Estimates, from a fitted model

For each compound: ML-estimated modulus of rigidity [GPa]; ML-estimated mean atomic volume [Å³]; ML-estimated compression modulus [gigapascals]; ML-estimated Debye temperature Θ_D [K]; ML-estimated formation enthalpy [eV/atom]
Ba0.92Pt4Sb9.29Sn2.71 (Im-3, #204) = 35.7 25.2 90 214 -0.49
Sr0.42Cu4Sn4.1Sb7.9 (Im-3, #204) = 25.7 25.2 60 216 -0.12